Output of a DFT surrogate for possibly hypothetical materials:

Calculations on Ta2NbIr intermetallic in C2 with ML-r²SCAN yield a bare plasma frequency ω_pl of 3.95 eV. With ML-r²SCAN, we obtain for BaSrCa2Cu intermetallic in P321 a bare plasma frequency ω_pl of 1.97 eV. With ML-r²SCAN, we obtain for the lithium vanadium sulfide LiV4S8 in C2/m a bare plasma frequency ω_pl of 1.05 eV. Calculations on W5Ni6Cu9MnBa3 in P4/mmm with ML-r²SCAN yield a bare plasma frequency ω_pl of 2.75 eV. With ML-r²SCAN, we obtain for CaYMgZn in P4mm a bare plasma frequency ω_pl of 3.68 eV. With ML-r²SCAN, we obtain for the titanium aluminum carbide Ti8AlC4 in P63/mmc a bare plasma frequency ω_pl of 2.52 eV. Calculations on Sc2PdAl3 intermetallic in R-3m with ML-r²SCAN yield a bare plasma frequency ω_pl of 4.54 eV. With ML-r²SCAN, we obtain for CaRhPd2B in Cmcm a bare plasma frequency ω_pl of 3.66 eV. Calculations on Nb2SrZn16 intermetallic in P-62m with ML-r²SCAN yield a bare plasma frequency ω_pl of 3.13 eV. Calculations on the barium manganese niobium sulfide Ba2MnNbS6 in R-3m with ML-r²SCAN yield a bare plasma frequency ω_pl of 1.44 eV. Calculations on TiNi4Ge in C2/m with ML-r²SCAN yield a bare plasma frequency ω_pl of 3.60 eV. Calculations on Ag4Zn3Al intermetallic in I4/mmm with ML-r²SCAN yield a bare plasma frequency ω_pl of 8.46 eV. Calculations on In12Cu4Ge7Ir in F-43m with ML-r²SCAN yield a bare plasma frequency ω_pl of 3.20 eV. Calculations on Ti17Al12 in I-43m with ML-r²SCAN yield a bare plasma frequency ω_pl of 1.28 eV. Calculations on La2Pd2Sn intermetallic in P4/mbm with ML-r²SCAN yield a bare plasma frequency ω_pl of 3.51 eV. With ML-r²SCAN, we obtain for the nickel rhodium silicide Ni3Rh4Si in C2/m a bare plasma frequency ω_pl of 3.75 eV.